A fitted model's guesses for known or invented materials

Hf₃Si₂ (P4/mbm); ML-r²SCAN+rVV10; bulk modulus B 156 GPa
NiCl₂·4H₂O (P2₁/c); ML-r²SCAN+U; bulk modulus B 25.4 GPa
Ba₃TaCs (R3); ML-LDA; bulk modulus B 11.7 GPa
BiMnCrO₆ (P4₂nm); ML-r²SCAN+U; bulk modulus B 199 GPa